Calculated results with some random noise added

At the approximate HSE06 level, a Zr–H defect pair (Zr_{Hf}–Hᵢ) in polar orthorhombic hafnium oxide in Pca2₁ shows a binding energy (positive if they attract) (Fermi level at the host's own trapped hole's level) of -0.12 eV.
According to approximate r2SCAN, migration of the In interstitial in rhombohedral lanthanum aluminate in R-3c (triply positive) (remark: The lowest form distorts the whole of the smaller supercell, so paths through it had only the larger one's lighter search) has a migration barrier (in all three dimensions) of 1.35 eV.
At the approximate HSE06 level, Li on Be's site next to a vacancy of O in wurtzite BeO in P63mc (remark: Li_Be–v_O(-3) is lower with its parts further apart) shows a binding energy (positive if they attract) (Li_Be(-1) + v_O(-2) → Li_Be–v_O(-3)) of -1.08 eV.
According to approximate HSE06, a Mg–H defect pair (Mg_{Al}–Hᵢ) in sapphire (alumina) has a binding energy (positive if they attract) (Fermi level at mid-gap) of 0.95 eV.
At the approximate HSE06 level, Ti on Mg's site next to interstitial H in MgO in Fm-3m shows a transition level above valence band (+1/0) of 4.06 eV.
According to approximate r2SCAN, migration of the Na interstitial in cuprite cuprous oxide in Pn-3m (singly positive) has a migration barrier (in all three dimensions) of 0.04 eV.
At the approximate HSE06 level, an Al–In defect pair (Al_{Si}–In_{Si}) in silicon-I shows a binding energy (positive if they attract) (Al_Si(-1) + In_Si(0) → Al_Si–In_Si(-1)) of 0.22 eV.
According to approximate HSE06, a S–vacancy defect pair (S_{C}–V_{C}) in 4H-silicon carbide has a binding energy (positive if they attract) (S_C(+1) + v_C(-1) → S_C–v_C(0)) of 3.32 eV.
According to approximate HSE06, a N–vacancy defect pair (N_{Se}–V_{Se}) in 2H-tungsten diselenide in P6₃/mmc has a binding energy (positive if they attract) (Fermi level at the valence band's top) of 1.36 eV.
At the approximate r2SCAN level, migration of the Ag interstitial in zinc blende gallium antimonide in F-43m (singly positive) shows a migration barrier (in all three dimensions) of 0.15 eV.
According to approximate HSE06, a P–vacancy defect pair (P_{Te}–V_{Cd}) in zinc blende cadmium telluride in F-43m (remark: P_Te–v_Cd(+3) can rearrange into a lower defect; the host may rearrange around P_Te–v_Cd(+1); P_Te–v_Cd can rearrange into a lower defect) has a transition level above valence band (+3/+1) of 1.07 eV.
At the approximate HSE06 level, migration of the Zr interstitial in ordered zinc blende In₀.₅Ga₀.₅As in P-4m2 (doubly positive) shows a migration barrier (within the (0 0 1) plane) of 1.14 eV.
At the approximate HSE06 level, a W–F defect pair (W_{In}–Fᵢ) in InGaZnO₄ (IGZO) in P2/m (modeled as an ordered alloy) (remark: W_In(+3) may not be converged; F_i can rearrange into a lower defect) shows a binding energy (positive if they attract) (W_In(+3) + F_i(-1) → W_In–F_i(+2)) of 1.26 eV.
According to approximate HSE06, P migration by the interstitial mechanism in GeO2 in P3121 (α-quartz, charge +5) has a migration barrier (along [0 0 1]) of 2.35 eV.
According to approximate r2SCAN, the Ge–vacancy pair moving on the Nb sublattice in bcc niobium in Im-3m has a migration barrier (in all three dimensions) of 0.85 eV.
According to approximate HSE06, a F–N defect pair (F_{O}–N_{O}) in A-type lanthanum oxide has a binding energy (positive if they attract) (F_O(+1) + N_O(-1) → F_O–N_O(0)) of -0.26 eV.
According to approximate HSE06, a B–Mg defect pair (B_{Si}–Mg_{Si}) in low quartz (silica) has a binding energy (positive if they attract) (Fermi level at mid-gap) of -0.48 eV.
At the approximate HSE06 level, Ga substituting for Sn in romarchite (tin monoxide) shows a transition level above valence band (0/-1) of 0.81 eV.
At the approximate HSE06 level, migration of the Hf interstitial in tetragonal strontium titanate in I4/mcm (net charge +4) shows a migration barrier (in all three dimensions) of 3.26 eV.
According to approximate HSE06, Ti on Si's site next to interstitial H in β-Si3N4 in P63/m (remark: some electrons of Ti_Si–H_i(-3) may be the host's own) has a transition level above valence band (-2/-3) of 5.56 eV.
At the approximate HSE06 level, a vacancy on the S sublattice in 2H-molybdenum disulfide shows a transition level above valence band (0/-1) of 0.93 eV.
According to approximate HSE06, C on N's site next to Cd on Ga's site in wurtzite GaN in P63mc (remark: C_N–Cd_Ga(+4) may not be converged; the host may rearrange around C_N(+3)) has a binding energy (positive if they attract) (C_N(+3) + Cd_Ga(+1) → C_N–Cd_Ga(+4)) of 4.84 eV.
At the approximate r2SCAN level, the W–vacancy pair moving on the Ti sublattice in C54 titanium disilicide in Fddd (remark: In r2SCAN the search met a form with two or more host atoms on other elements' sites, 1.3 eV under the path's top) shows a migration barrier (in all three dimensions) of 4.69 eV.
According to approximate HSE06, a B–C defect pair (B_{Al}–C_{N}) in w-aluminum nitride (remark: B_Al–C_N(+3) has rearranged away from the named sites) has a transition level above valence band (+3/+2) of 0.97 eV.
According to approximate r2SCAN, migration of the Li interstitial in wurtzite zinc oxide in P6₃mc (singly positive) has a migration barrier (along [0 0 1]) of 0.56 eV.
At the approximate HSE06 level, a La–La defect pair (La_{Ca}–La_{Ca}) in CaF₂ (calcium fluoride) in Fm-3m (remark: the host may rearrange around La_Ca–La_Ca(-2); the host may rearrange around La_Ca(-1)) shows a binding energy (positive if they attract) (La_Ca(-1) + La_Ca(-1) → La_Ca–La_Ca(-2)) of 0.91 eV.
According to approximate HSE06, an Al–Zn defect pair (Al_{Ga}–Zn_{Ga}) in β-gallium oxide has a binding energy (positive if they attract) (between neutral defects) of 0.03 eV.
At the approximate HSE06 level, an O–O defect pair (Oᵢ–Oᵢ) in ordered Hf₀.₅Zr₀.₅O₂ in Pc (modeled as an ordered alloy) (remark: the host may rearrange around O_i(+2)) shows a binding energy (positive if they attract) (O_i(0) + O_i(+2) → O_i–O_i(+2)) of 0.47 eV.
At the approximate HSE06 level, a Ca–Ca defect pair (Ca_{Zr}–Ca_{Zr}) in monoclinic zirconia (remark: the host may rearrange around Ca_Zr–Ca_Zr(+1); a lower state of Ca_Zr–Ca_Zr(+1) may be missing; the host may rearrange around Ca_Zr–Ca_Zr(0)) shows a transition level above valence band (+1/0) of 0.25 eV.
According to approximate HSE06, a vacancy–H defect pair (V_{Te}–Hᵢ) in ZnTe (zinc telluride) in F-43m (remark: the host may rearrange around v_Te–H_i(-1); v_Te–H_i can rearrange into a lower defect; v_Te can rearrange into a lower defect) has a binding energy (positive if they attract) (v_Te(0) + H_i(-1) → v_Te–H_i(-1)) of 1.27 eV.
According to approximate HSE06, a La–N defect pair (La_{Zr}–N_{O}) in zircon (ZrSiO₄) has a binding energy (positive if they attract) (La_Zr(-1) + N_O(-1) → La_Zr–N_O(-2)) of -0.33 eV.
At the approximate HSE06 level, a W–O defect pair (W_{In}–Oᵢ) in bixbyite indium oxide in Ia-3 shows a binding energy (positive if they attract) (W_In(+3) + O_i(0) → W_In–O_i(+3)) of 0.89 eV.